InSb/AlAs1−xSbx (x = 0.75) interface, coherently strained to (110)-oriented GaSb by ML-HSE06 + SOC (remark: this method failed a lab check) => conduction-band offset (AlAs0.25Sb0.75 minus InSb) 0.55 eV
In0.1875Al0.8125As0.75P0.25/GaAs0.125P0.875 on GaAs(001) by ML-HSE06 + SOC (remark: this method failed a lab check) => conduction-band offset (GaAs0.125P0.875 minus In0.1875Al0.8125As0.75P0.25) -0.04 eV
AlxGa1−xAs (x = 0.8125)/AlxGa1−xP (x = 0.3125) interface, coherently strained to (110)-oriented InAs0.025P0.975 by ML-HSE06 + SOC (remark: this method failed a lab check) => conduction-band offset (Al0.3125Ga0.6875P minus Al0.8125Ga0.1875As) -0.38 eV
AlxGa1−xSb (x = 0.3125)/Zn0.5Cd0.5S0.125Se0.125Te0.75 interface, coherently strained to (001)-oriented ZnS0.0625Te0.9375 by ML-HSE06 + SOC (remark: this method failed a lab check) => conduction-band offset (Zn0.5Cd0.5S0.125Se0.125Te0.75 minus Al0.3125Ga0.6875Sb) -0.37 eV
In0.6875Al0.3125P/In0.4375Al0.5Ga0.0625As on InP(001) by ML-HSE06 + SOC (remark: this method failed a lab check) => conduction-band offset (In0.4375Al0.5Ga0.0625As minus In0.6875Al0.3125P) -0.20 eV
AlAs/InxAl1−xP (x = 0.1875) interface, coherently strained to (001)-oriented In0.5625Al0.4375P by ML-HSE06 + SOC (remark: this method failed a lab check) => conduction-band offset (In0.1875Al0.8125P minus AlAs) -0.26 eV
In0.125Ga0.875As0.625Sb0.375/AlxGa1−xAs (x = 0.75) interface, coherently strained to (001)-oriented InP by ML-HSE06 + SOC (remark: this method failed a lab check) => conduction-band offset (Al0.75Ga0.25As minus In0.125Ga0.875As0.625Sb0.375) 0.38 eV
ZnSe/In0.1875Ga0.8125As0.75P0.25 interface, coherently strained to (001)-oriented GaAs by ML-HSE06 + SOC (remark: this method failed a lab check) => conduction-band offset (In0.1875Ga0.8125As0.75P0.25 minus ZnSe) -0.17 eV
In0.125Al0.625Ga0.25N/In0.375Ga0.625N on GaN(0001) by ML-HSE06 + SOC (remark: this method failed a lab check) => conduction-band offset (In0.375Ga0.625N minus In0.125Al0.625Ga0.25N) -1.25 eV
In0.4375Al0.5625Sb/Al0.6875Ga0.3125As on GaAs(110) by ML-HSE06 + SOC (remark: this method failed a lab check) => conduction-band offset (Al0.6875Ga0.3125As minus In0.4375Al0.5625Sb) 0.53 eV
GaAs1−xSbx (x = 0.625)/In0.1875Al0.8125As0.375Sb0.625 interface, coherently strained to (001)-oriented GaAs by ML-HSE06 + SOC (remark: this method failed a lab check) => conduction-band offset (In0.1875Al0.8125As0.375Sb0.625 minus GaAs0.375Sb0.625) -0.18 eV
In0.6875Ga0.3125As0.8125P0.1875/AlxGa1−xAs (x = 0.3125) interface, coherently strained to (001)-oriented GaAs by ML-HSE06 + SOC (remark: this method failed a lab check) => conduction-band offset (Al0.3125Ga0.6875As minus In0.6875Ga0.3125As0.8125P0.1875) 0.67 eV
InxAl1−xP (x = 0.375)/InxGa1−xAs (x = 0.5) interface, coherently strained to (001)-oriented GaAs by ML-HSE06 + SOC (remark: this method failed a lab check) => conduction-band offset (In0.5Ga0.5As minus In0.375Al0.625P) -0.40 eV
InxAl1−xAs (x = 0.875)/InxAl1−xP (x = 0.6875) interface, coherently strained to (001)-oriented AlP by ML-HSE06 + SOC (remark: this method failed a lab check) => conduction-band offset (In0.6875Al0.3125P minus In0.875Al0.125As) 0.54 eV
Al0.3125Ga0.6875As0.875P0.125/AlAs interface, coherently strained to (001)-oriented GaAs by ML-HSE06 + SOC (remark: this method failed a lab check) => conduction-band offset (AlAs minus Al0.3125Ga0.6875As0.875P0.125) -0.21 eV
In0.0625Al0.375Ga0.5625Sb/GaAs1−xPx (x = 0.1875) interface, coherently strained to (001)-oriented InP by ML-HSE06 + SOC (remark: this method failed a lab check) => conduction-band offset (GaAs0.8125P0.1875 minus In0.0625Al0.375Ga0.5625Sb) -0.58 eV
In0.125Al0.875N/ZnO on Al0.625Ga0.375N(0001) by ML-HSE06 + SOC (remark: this method failed a lab check) => conduction-band offset (ZnO minus In0.125Al0.875N) -1.03 eV
CdS/GaP on GaAs0.0625Sb0.9375(001) by ML-HSE06 + SOC (remark: this method failed a lab check) => conduction-band offset (GaP minus CdS) 0.06 eV
In0.1875Ga0.8125As0.9375P0.0625/Ge interface, coherently strained to (001)-oriented AlAs by ML-HSE06 + SOC (remark: this method failed a lab check) => conduction-band offset (Ge minus In0.1875Ga0.8125As0.9375P0.0625) 0.15 eV
GaAs/InxGa1−xAs (x = 0.375) interface, coherently strained to (001)-oriented InP by ML-HSE06 + SOC (remark: this method failed a lab check) => conduction-band offset (In0.375Ga0.625As minus GaAs) -0.21 eV
In0.25Al0.1875Ga0.5625As/In0.375Al0.625As0.75Sb0.25 on GaSb(001) by ML-HSE06 + SOC (remark: this method failed a lab check) => conduction-band offset (In0.375Al0.625As0.75Sb0.25 minus In0.25Al0.1875Ga0.5625As) 0.51 eV
Ge1−xSnx (x = 0.125)/AlAs1−xSbx (x = 0.25) interface, coherently strained to (001)-oriented Ge by ML-HSE06 + SOC (remark: this method failed a lab check) => conduction-band offset (AlAs0.75Sb0.25 minus Ge0.875Sn0.125) 0.02 eV
InxGa1−xAs (x = 0.875)/In0.125Al0.1875Ga0.6875Sb interface, coherently strained to (001)-oriented GaSb by ML-HSE06 + SOC (remark: this method failed a lab check) => conduction-band offset (In0.125Al0.1875Ga0.6875Sb minus In0.875Ga0.125As) 1.02 eV
GaAs1−xPx (x = 0.125)/HgxZn1−xSe (x = 0.1875) interface, coherently strained to (001)-oriented GaAs by ML-HSE06 + SOC (remark: this method failed a lab check) => conduction-band offset (Hg0.1875Zn0.8125Se minus GaAs0.875P0.125) -0.35 eV